To the reader: each result here is what a machine-learned model estimates the named functional would give, not a calculation or measurement. Some random noise has been added.

If you need the interface segregation energy for an extra iron atom between lattice sites at the plane of contact between Li and Si (111) (remark: an idealized interface), surrogate DFT (r2SCAN) gives about -0.9 eV.
Checked the surrogate DFT (r2SCAN) interface segregation energy (lowest-energy interface site minus semiconductor bulk site) for interstitial oxygen at the buried interface of Mo$_3$Si-covered Ge (001) (remark: an idealized interface) and got -0.4 eV.
The surrogate DFT (r2SCAN) interface segregation energy for an interface between Mo$_3$Si and Ge (110) containing a substitutional nitrogen atom (remark: an idealized interface) is -2.5 eV.
We report the surrogate DFT (r2SCAN) bulk-to-interface transfer energy (dopant energy at the best interface site minus that in the semiconductor) for an extra zirconium atom between lattice sites at the plane of contact between a-Tm$_{0.7}$Al$_{0.3}$O$_{0.91}$N$_{0.39}$ and SiGe$_3$ (001) (remark: an idealized interface; a learned potential made the glass) as -6.77 eV.
Entry for interstitial iron at the boundary between Si (001) and a film of a-Ho$_2$Si$_2$O$_7$ (remark: an idealized interface; a learned potential made the glass): surrogate DFT (r2SCAN) interface segregation energy (lowest-energy interface site minus semiconductor bulk site) = -0.19 eV.
With the surrogate DFT (r2SCAN) functional, the segregation energy (final minus initial energy as the dopant leaves the semiconductor interior for the best interface site) for interstitial chlorine at the interface between Pd$_2$Ge (Fe2P type) and Ge (111) (remark: an idealized interface) works out to -2.3 eV.
In surrogate DFT (r2SCAN), the best-site segregation energy (interface minus semiconductor interior) associated with interstitial tungsten at the interface that SiGe (001) forms with Sr$_5$Ge$_3$ (remark: an idealized interface) is about -1.13 eV.
For an interface between Yb (fcc) and Ge (111) containing the N_Ge substitutional defect (remark: an idealized interface), surrogate DFT (r2SCAN) gives the segregation energy per dopant atom as -1.1 eV.
As for a single boron interstitial at the boundary between SiGe (001) and a film of NiGe (MnP type) (remark: an idealized interface), the energy of segregation (dopant at the optimal interface site minus dopant in the semiconductor) with surrogate DFT (r2SCAN) comes out at -3.5 eV.
Our surrogate DFT (r2SCAN) estimate of the interfacial dopant segregation energy for an interstitial fluorine atom where NiSi meets Ge (110) (remark: an idealized interface) is -0.8 eV.
The surrogate DFT (r2SCAN) data give the segregation energy (final minus initial energy as the dopant leaves the semiconductor interior for the best interface site) for the LaSi$_2$/SiGe (001) heterointerface hosting substitutional phosphorus (remark: an idealized interface) as -1.6 eV.
